All results below come from a machine-learned surrogate that estimates what the named method would give; none is a calculation or measurement. Some random noise has been added.

For a system consisting of Ru(0001) on MoO$_2$(100) (tugarinovite type) with F at 11.0 atoms per nm² trapped beneath the film (remark: not checked against measurements), the ML-estimated DFT (r2SCAN) relaxed work of separation is about 0.6 J/m².
Here the relaxed separation work (lower of the values for leaving the impurity on the film or on the substrate) for Au(111) on B-ended NbB$_2$(0001) (aluminium diboride type) with F at 12.0 atoms per nm² where the two meet (remark: not checked against measurements) is given by ML-estimated DFT (r2SCAN) as about 0.0 J/m².
For a system consisting of Al(111) in contact with MgB-ended MgB$_2$(10$\bar{1}$4) (aluminium diboride type) across an interface containing F at a coverage of 0.69 ML (remark: this method has passed no lab check, and failed one on pairs that react), the ML-estimated r2SCAN+rVV10 work of separation (relaxed separated slabs minus the joined interface, per unit area, with the impurity on its preferred side) is about 1.1 J/m².
For MgO(001) (rock salt type) coated with Cu$_3$Au(111), with 6.1 atoms of N per square nanometre at the boundary (remark: not checked against measurements), we find the ML-estimated DFT (r2SCAN) relaxed adhesion energy (work per area to split the interface, minimized over which surface keeps the impurity) to be 0.37 J/m².
Density functional theory with ML-estimated r2SCAN+rVV10 puts the work of separation (relaxed separated slabs minus the joined interface, per unit area, with the impurity on its preferred side) for Mo(110) on V-ended SrVO$_3$(001) (cubic perovskite type) with an amount of S equivalent to 2/3 ML where the two meet (remark: this method has passed no lab check, and failed one on pairs that react) at 0.9 J/m².
Evaluating the relaxed separation work (lower of the values for leaving the impurity on the film or on the substrate) for a layer of Cu$_3$Au(111) on a substrate of MgO(001) (rock salt type) with Mn at an areal density of 5.3 nm^-2 sandwiched between them (remark: this method failed a lab check: a work of adhesion's change between two substrates) with ML-estimated r2SCAN+rVV10 gives 1.23 J/m².
The ML-estimated r2SCAN+rVV10 work of separation after relaxation for a film of Co(0001) on TiC(110) (rock salt type) with N at 9.5 atoms per nm² at the interface (remark: this method has passed no lab check, and failed one on pairs that react) is about 3.1 J/m².
If ML-estimated r2SCAN+rVV10 is used for Pt(001) bonded to BiOCl(001) (matlockite type) with 0.20 ML of Cl in between (remark: this method failed a lab check: a work of adhesion's change between two substrates), the resulting relaxed work of separation (cost per unit area of detaching the film, with the impurity on the more favourable face) is about 0.2 J/m².
The relaxed adhesion energy (work per area to split the interface, minimized over which surface keeps the impurity) obtained with ML-estimated DFT (r2SCAN) for Zr-ended ZrB$_2$(0001) (aluminium diboride type) coated with Pd(111), with 0.89 ML of Cl at the boundary (remark: not checked against measurements) is 0.2 J/m².
Q: What is the ML-estimated DFT (r2SCAN) relaxed work of adhesion for Mg(0001) bonded to LaB$_6$(111) (calcium hexaboride type) with F at a dose of 1.3e15 cm^-2 in between (remark: not checked against measurements)? A: about 0.38 J/m².
The table lists the ML-estimated r2SCAN+rVV10 relaxed separation work (lower of the values for leaving the impurity on the film or on the substrate) for V(110) deposited over 3.3e14 F atoms per square centimetre on PbF$_2$(111) (fluorite type) (remark: this method failed a lab check: a work of adhesion's change between two substrates) as 1.77 J/m².
Based on ML-estimated DFT (r2SCAN), the work of separation (relaxed, with the impurity staying on whichever surface gives the lower energy) for the interface between RuAl(110) and W$_2$C(111) (ζ-Fe2N type) containing B at a dose of 2.7e14 cm^-2 (remark: not checked against measurements) is estimated at about 3.39 J/m².
Using ML-estimated r2SCAN+rVV10, we find that the separation energy per unit area (after relaxation, impurity kept on the side that minimizes the energy) for Rh(111) in contact with Si-ended La$_2$SiO$_5$(010) (X1 oxyorthosilicate type) across an interface containing 4.8e14 atoms/cm² of N (remark: this method failed a lab check: a work of adhesion's change between two substrates) is 0.9 J/m².
